Machine-learning estimates for possibly hypothetical materials.

SrGdO3 (P2_1/c, #14) | ML-r²SCAN | electronic permittivity by r2SCAN: 3.99
Ga2SiI8 (C2/m, #12) | ML-r²SCAN | electronic permittivity by r2SCAN: 4.62
YScO3 (P6_3/mmc, #194) | ML-r²SCAN | electronic permittivity: 4.00
KCa5Mg5AlSi12O36 (C2, #5) | ML-HSE06, on the structure from r2SCAN | electronic permittivity in HSE06: 2.67
TlCuPSe3 (P21/c) | ML-r2SCAN and r2SCAN+rVV10 | electronic permittivity: 7.91
CsCd3FeAs2O10 (Cmce) | ML-HSE | electronic permittivity: 3.42
CoPrO3 (C2/m, #12) | ML-r²SCAN | electronic permittivity by r2SCAN: 7.21
CaNb2O4 (Pbcm, #57) | ML-r²SCAN | electronic permittivity: 8.1
LiBa2BiTe (P63/mmc) | ML-r²SCAN | electronic permittivity by r2SCAN: 7.46
Ca6Si5Sn3As6P8 (P1, #1) | ML-r²SCAN | electronic permittivity by r2SCAN: 10.0
InRhSnF6 (P3m1, #156) | ML-r²SCAN | electronic permittivity: 3.69
Sm2O3 (P6_2, #171) | ML-r²SCAN | electronic permittivity by r2SCAN: 4.14